Estimated by a model fitted to DFT

Within ML-estimated HSE06, C on Hf's site next to a vacancy of O in hafnon, HfSiO4 is found to have a reaction energy gain for C_Hf(-2) + v_O(0) → C_Hf–v_O(-2) of 1.59 eV.
Within surrogate HSE06, magnesium substituting for silicon paired with scandium in place of one silicon atom in quartz (SiO2) (P3221) is found to have a pair binding energy for a Fermi level at mid-gap of -0.91 eV.
Within ML-predicted HSE06, O substituting for P adjacent to one As atom in place of a host P atom in zinc-blende InP is found to have a charge-neutral pair binding energy of 0.11 eV.
Within estimated HSE06, one Mn atom in place of a host C atom immediately neighbouring substitutional Ge on the Si site in 4H-SiC (remark: shallow levels aren't counted) is found to have a location of ε(+2/+1) above the valence band edge of 0.57 eV.
Within ML-HSE06, a vacancy of Zr next to interstitial Fe in monoclinic ZrO2 (remark: shallow levels aren't counted) is found to have an energy of the -1/-2 transition above the valence band top of 2.27 eV.
The P_O substitutional defect as a nearest neighbour of Zr occupying one Ge site in rutile GeO2 (P42/mnm) was studied in ML-estimated HSE06, where its binding energy for E_F pinned at the conduction band's bottom equals -0.31 eV.
Within ML-estimated HSE06, F replacing an As atom next to the Al vacancy in zinc-blende AlAs (remark: shallow levels aren't counted) is found to have a ε(-1/-2) above the valence band maximum of 1.92 eV.
Within surrogate HSE06, the Be_B-Cl_N complex in h-BN (P63/mmc) is found to have a binding energy associated with Be_B(-1) + Cl_N(0) → Be_B–Cl_N(-1) of 1.2 eV.
Within ML-estimated HSE06, P on Si's site next to interstitial Li in diamond cubic Si (Fd-3m) is found to have an equilibrium binding energy at the conduction band's bottom of -0.01 eV.
Within ML-predicted r2SCAN, W migration by the vacancy mechanism in CdTe (F-43m) (zinc-blende, on Cd's site, paired with a vacancy of Cd, charge -1) is found to have a kinetic barrier to long-range diffusion of 1.66 eV.
Mn(i)(+3) in zinc-blende ZnTe was studied in ML-r2SCAN, where its migration enthalpy equals 0.84 eV.
Within ML-estimated HSE06, a Ni_i interstitial beside In at a Ga site in alpha-GaN is found to have a pair binding energy at total charge 0 of 0.11 eV.
The +1 state of interstitial Zr atoms in GaP (F-43m) (zinc-blende) was studied in surrogate r2SCAN, where its migration barrier equals 1.9 eV.
The Li_Ti-Zn_Ti complex in rutile TiO2 (P42/mnm) was studied in ML-HSE06 (remark: shallow levels aren't counted), where its transition level above valence band (-2/-3) equals 0.81 eV.
The nearest-neighbour configuration of Zn at a site normally held by Ge and one Ta atom in place of a host Ge atom in germanium was studied in estimated HSE06, where its binding energy of the pair in charge state -1 equals 0.8 eV.
Interstitial iron diffusion in ZnSe (F-43m) (zinc-blende, charge +3) was studied in ML-predicted r2SCAN, where its migration energy equals 0.77 eV.